Machine-learning estimates for known or invented materials (not simulated directly).

When Ta6Nb3Zn4C2 (#22) is calculated with ML-r2SCAN meta-GGA, the bare plasma frequency ωpl is 2.38 eV.